Every entry in this file is a machine-learned estimate of what the listed functional would return, not a calculated or measured result. Some random noise has been added.

ML-estimated HSE06 interstitial-to-cluster binding energy for the complex formed when Li at an interstitial site joins a monovacancy with one Ga substituted in its first shell in Si (Fd-3m) (remark: all defects neutral): 1.4 eV.
In ML-estimated HSE06, the pair dissociation energy (energy needed to split the neutral pair into isolated neutral defects) associated with one Cr atom in place of a host W atom and Ni occupying one W site side by side in monolayer WSe2 is about 0.9 eV.
This section concerns Y5Ge3 on Si(111) with P on a host lattice site at the interface (remark: an idealized interface), whose minimum segregation energy (interface minus semiconductor interior, at the most favourable site) in ML-estimated r2SCAN is about -1.31 eV.
With exchange and correlation described by ML-estimated r2SCAN, the segregation energy (negative when the best interface site is more stable than a site inside the semiconductor) for an interface between amorphous Zr0.7La0.3O1.85 and Si(001) containing a single Cr interstitial (remark: an idealized interface; a learned potential made the glass) is 0.3 eV.
For the interface segregation energy (lowest-energy interface site minus semiconductor bulk site) for ScIn3 on Si(001) with interstitial Ti at the interface (remark: an idealized interface), the ML-estimated r2SCAN value is -0.87 eV.
Q: What is the ML-estimated HSE06 binding energy (energy released when two neutral defects form a neutral pair) for the first-neighbour pair formed by a single Au interstitial and one N atom in place of a host S atom in MoS2 (P63/mmc)? A: 1.5 eV.
Here the best-site segregation energy for a single Cu interstitial located at the Si(110)/HfOs boundary (remark: an idealized interface) is given by ML-estimated r2SCAN as about -1.7 eV.
ML-estimated r2SCAN+rVV10 predicts the relaxed separation work (lower of the values for leaving the impurity on the film or on the substrate) for the Ca(111)/N-ended ε-Fe2N-type Ta2N(11-21) interface after the addition of 2.0 C atoms per square nanometre (remark: this method has passed no lab check, and failed one on pairs that react) to be 1.7 J/m².
The ML-estimated r2SCAN prediction for the interfacial segregation energy of Ta2AlC on Si(001) with an interstitial Sc atom at the interface (remark: an idealized interface) is -2.03 eV.
The ML-estimated r2SCAN value of the interface segregation energy for a single Hf interstitial at the junction of alpha-FeSi2 and Si(001) (remark: an idealized interface) is -2.8 eV.
